Q: What does ML-r²SCAN give for a neutral vacant Pd site in Eu2PdO4 in Pbcm (Pd-rich)?
A: The defect formation energy is 2.2 eV.

Q: What does ML-r²SCAN give for the (02-21) surface of Rb3Hf4Ta3Si2O21 in R3?
A: The ionisation energy is 5.8 eV.

Q: What does ML-r²SCAN give for CdGeAsP in Cc (remark: without LO-TO splitting)?
A: The ω_max(Γ) is 361 cm-1.

Q: What does ML-r2SCAN+rVV10 give for bilayer V2PdSe6 (remark: this method failed a lab check)?
A: The interfacial work of separation is 0.38 J m-2.

Q: What does an ML model of a dielectric-dependent hybrid with spin–orbit coupling give for a Sr0.5Pb0.5Hf0.5Ti0.5O3/La0.5Bi0.5Al0.25Sc0.75O3 heterostructure, strained to BiInO3 (001) (remark: this method failed a lab check)?
A: The valence-band edge of Sr0.5Pb0.5Hf0.5Ti0.5O3 above that of La0.5Bi0.5Al0.25Sc0.75O3 is 0.2 eV.

Q: What does ML-r²SCAN give for BaTe2As6Os3Se3 in P-1?
A: The predicted energy band gap is 0.8 eV.

Q: What does ML-r2SCAN+rVV10 with HSE06 band edges give for the LaCuOSe(100)/TaON(100) interface?
A: The valence-band edge of LaCuOSe above that of TaON is 2.3 eV.

Q: What does ML-r2SCAN+rVV10 on a learned potential's paths give for migration of the Ra vacancy in RaSrPo2 in R-3m (ion charge: 2, path: the easiest)?
A: The E_mig is 1.5 eV.

Task: estimate the ML-r2SCAN with hybrid band edges result for a Ge channel with a GaNbO4 dielectric (remark: a learned potential made the glass; this method failed a lab check).
Answer: ΔEc (barrier for electrons) 1.4 eV

Task: estimate the ML-r²SCAN result for Ca8Co3N8 in C2/m.
Answer: bulk modulus K 82 GPa

Task: estimate the ML-r2SCAN+U result for LiNi2H3P4O14 in I-42m.
Answer: predicted energy band gap 4.6 eV

Task: estimate the ML-r2SCAN+rVV10 result for amorphous Mg37Sb35As28 oxide (remark: a learned potential made the glass).
Answer: Young's modulus E 89 GPa